Formula & Space group & Method & Incompressibility [GPa] \\
\hline
Au7HfSe2Si10 & Amm2, No. 38 & ML-r2SCAN & 96 \\
As9Cu49Ni2Sc8 & P4/m, No. 83 & ML-r2SCAN & 136 \\
BCr5Pt3V2 & I4/mcm, No. 140 & ML-r2SCAN & 160 \\
AlBiNi2O6 & P4/nmm, No. 129 & ML-r2SCAN+U & 181 \\
FeGe2Li4O7 & Cc, No. 9 & ML-r2SCAN+U & 81 \\
ZrNb3Pt & P4mm & ML-PBEsol & 185 \\
Ir4Si3Y & Pm, No. 6 & ML-r2SCAN & 215 \\
CuN3Ta2 & C2/m, No. 12 & ML-r2SCAN & 262 \\